- AgBiSrSe3 (space group No. 11), pair of Bi_Sr and Sr_Bi antisite defects, charge: 0: ML-r²SCAN+rVV10 energy to exchange two nearby atoms 0.56 eV
- HgCu2GeTe4 (space group No. 121), pair of Cu_Hg and Hg_Cu antisite defects, charge: 0: ML-r²SCAN+rVV10 energy to exchange two nearby atoms 0.19 eV
- Pu5Ge3 (space group No. 193), pair of Ge_Pu and Pu_Ge antisite defects, charge: 0: ML-r²SCAN energy to exchange two nearby atoms 3.16 eV
- RhIrBi4Ba12 (space group No. 1), pair of Rh_Bi and Bi_Rh antisite defects, charge: 0: ML-r²SCAN energy to exchange two nearby atoms 1.28 eV
- TlAlO3 (space group R3c), Al and Tl on each other's sites, charge: 0: ML-r²SCAN energy to exchange two nearby atoms 1.50 eV
- Rb2Mo3O12Te (space group No. 159), pair of Te_Mo and Mo_Te antisite defects, charge: 0: ML-r²SCAN energy to exchange two nearby atoms 1.89 eV
- MnYCsSe3 (space group No. 63), pair of Cs_Y and Y_Cs antisite defects, charge: 0: ML-r²SCAN+rVV10 energy to exchange two nearby atoms 3.10 eV
- Cr2Rh3Zn (space group Pmmm), Zn and Rh on each other's sites, charge: 0: ML-r²SCAN energy to exchange two nearby atoms 0.40 eV
- CaGa2Se4 (calcium selenogallate) (space group No. 66), pair of Ca_Ga and Ga_Ca antisite defects, charge: 0: ML-r²SCAN energy to exchange two nearby atoms 2.84 eV
- Pd2TaP2 (space group No. 139), pair of Pd_Ta and Ta_Pd antisite defects, charge: 0: ML-r²SCAN energy to exchange two nearby atoms 2.05 eV
- MoSeO (space group R3m), O and Se on each other's sites, charge: 0: ML-r²SCAN+rVV10 energy to exchange two nearby atoms 0.61 eV
- Ti4Zr6Lu2N3 (space group No. 63), pair of Lu_Zr and Zr_Lu antisite defects, charge: 0: ML-r²SCAN energy to exchange two nearby atoms 0.38 eV
- Zr2In (space group I4/mmm), In and Zr on each other's sites, charge: 0: ML-r²SCAN energy to exchange two nearby atoms 1.26 eV
- CaZn2Si2O7·H2O (space group Aea2), Ca and Zn on each other's sites, charge: 0: ML-r²SCAN energy to exchange two nearby atoms 2.02 eV
- CuAgSb2Se4 (space group No. 2), pair of Cu_Sb and Sb_Cu antisite defects, charge: 0: ML-r²SCAN energy to exchange two nearby atoms 0.97 eV
- Zn2Y2Sr (space group No. 139), pair of Y_Zn and Zn_Y antisite defects, charge: 0: ML-r²SCAN energy to exchange two nearby atoms 1.92 eV